1. Y6ZrV4Si2 (P-1), (100) surface: ML-r2SCAN meta-GGA E_surf 1.2 J m-2